Surrogate-model predictions for known or invented materials (not calculations):

Task: estimate the ML-DFT (r2SCAN) result for an ErSi contact to InGaP2(110).
Answer: specific interface energy γi -0.5 J m-2

Q: What does ML-DFT (r2SCAN) give for a RhGa contact to H-terminated diamond(110)?
A: The specific interface energy γi is 0.3 J m-2.

Q: What does ML-DFT (r2SCAN) give for CoSi on AlGaN2(0001)?
A: The specific interface energy γi is 2.0 J m-2.

Task: estimate the ML-DFT (r2SCAN) result for a TiSb contact to GaP(001).
Answer: specific interface energy γi 0.5 J m-2

Q: What does ML-DFT (r2SCAN) give for a MgLa contact to Ge(111)?
A: The specific interface energy γi is -1.8 J m-2.

Q: What does ML-DFT (r2SCAN) give for a NbSi2 contact to Cd2SeTe(001)?
A: The specific interface energy γi is 1.4 J m-2.

Q: What does ML-DFT (r2SCAN) give for a CrB contact to InGaAs2(001)?
A: The specific interface energy γi is 2.1 J m-2.

Task: estimate the ML-DFT (r2SCAN) result for a VPt contact to Si(111).
Answer: specific interface energy γi 0.0 J m-2

Task: estimate the ML-DFT (r2SCAN) result for Pt3Sn on In2AsP(001).
Answer: specific interface energy γi 0.2 J m-2

Task: estimate the ML-DFT (r2SCAN) result for Ti3Sb on ZnO(0001).
Answer: specific interface energy γi -4.4 J m-2

Task: estimate the ML-DFT (r2SCAN) result for a Nb contact to SiGe(110).
Answer: specific interface energy γi 0.1 J m-2

Task: estimate the ML-DFT (r2SCAN) result for a Hf contact to Ge(110).
Answer: specific interface energy γi -0.9 J m-2

Task: estimate the ML-DFT (r2SCAN) result for Er3Si5 on O-terminated diamond(111).
Answer: specific interface energy γi -6.0 J m-2

Task: estimate the ML-DFT (r2SCAN) result for a Rh contact to AlGaSb2(001).
Answer: specific interface energy γi -1.2 J m-2

Task: estimate the ML-DFT (r2SCAN) result for a W2B contact to AlGaN2(10-10).
Answer: specific interface energy γi 2.6 J m-2

Task: estimate the ML-DFT (r2SCAN) result for a Ta2Si contact to AlP(001).
Answer: specific interface energy γi 1.4 J m-2

Task: estimate the ML-DFT (r2SCAN) result for a CrP2 contact to ZnO(10-10).
Answer: specific interface energy γi 1.4 J m-2

Q: What does ML-DFT (r2SCAN) give for a HfSi contact to GaSb(110)?
A: The specific interface energy γi is 1.2 J m-2.

Q: What does ML-DFT (r2SCAN) give for PdH on ZnTe(001)?
A: The specific interface energy γi is 0.2 J m-2.

Q: What does ML-DFT (r2SCAN) give for PdSi on InP(001)?
A: The specific interface energy γi is 0.7 J m-2.

Q: What does ML-DFT (r2SCAN) give for a Ti3Pt5 contact to β-Ga2O3(010)?
A: The specific interface energy γi is 0.4 J m-2.

Task: estimate the ML-DFT (r2SCAN) result for a PtTe contact to ZnO(10-10).
Answer: specific interface energy γi 1.0 J m-2

Q: What does ML-DFT (r2SCAN) give for an Y5Ge3 contact to BeTe(001)?
A: The specific interface energy γi is -0.5 J m-2.

Task: estimate the ML-DFT (r2SCAN) result for a TaSi2 contact to SiGe(001).
Answer: specific interface energy γi 1.7 J m-2